Estimates, from a fitted model

# ML-estimated static dielectric constant
DyRuSeO6 is 11.7
Ge3Tb2O9 is 10.1
rhombohedral CoTiSe3 (R-3) is 26.5
Sc2Ti2O7 is 52
Al0.85Sc0.15N is 12.3
Y2MgCoS6 is 14.0
Tl2As3F11 is 11.3
TaInP2O is 39.8